Values estimated by a neural network for known or invented materials:

Within ML-r2SCAN meta-GGA, the (111) surface of Ta3Rh [Pm-3n] is found to have a surface energy per unit area of 3.03 J/m2.
the Fe₂Cu₂Ge₄O₁₃(100) surface [P-1, #2] was studied in ML-r²SCAN+U, where its surface energy per unit area equals 0.79 J/m2.
Within ML-r2SCAN meta-GGA, the (105) surface of MoC [I41md] is found to have a surface energy per unit area of 3.55 J/m2.
the Pd₂₄Pt₉Y₄(30-1) surface [P-1, #2] was studied in ML-r2SCAN meta-GGA, where its surface energy per unit area equals 1.60 J/m2.
Within ML-r2SCAN meta-GGA, the Ru₂Ta₂Sc(101) surface [Cmcm, #63] is found to have a surface energy per unit area of 2.53 J/m2.
the Al₃CuNi(11-20) surface [P3m1, #156] was studied in ML-r2SCAN meta-GGA, where its surface energy per unit area equals 1.63 J/m2.
Within ML-r2SCAN meta-GGA, the strontium digermanide(10-10) surface [P6₃mc, #186] is found to have a surface energy per unit area of 0.73 J/m2.
Within ML-r²SCAN+rVV10, the Cu₇Mg₇Hf₂Te₁₉(0001) surface [P-3m1, #164] is found to have a surface energy per unit area of 0.21 J/m2.